* CrNaY2F6 (space group R-3m): ML-DFT (r2SCAN) n-type DOS effective mass 2.4 m_e
* RbP3O8 (space group P21/m): ML-DFT (r2SCAN) n-type DOS effective mass 0.6 m_e